A fitted model's guesses

Ga_Ge in Cu2CdGeTe2Se2 (Fmm2, No. 42) was studied in ML-HSE06 (remark: further charges may be stable), where its (+1/0) thermodynamic transition level above the valence band edge equals 0.01 eV. Within ML-r²SCAN+D3, amorphous Si10Ge3Te87 (remark: a learned potential made the glass) is found to have an estimated band gap (tail states excluded) of 0.96 eV. Within ML-r²SCAN+rVV10, the Sn(100)–YB6(111) interface (remark: this method failed a lab check) is found to have a work of separation W_sep of 0.94 J/m^2. Within ML-r²SCAN with HSE06 band edges, Sn on Tl's site in TlHCO2 (Pnna) (remark: further charges may be stable) is found to have a (+1/0) thermodynamic transition level above the valence band edge of 3.18 eV.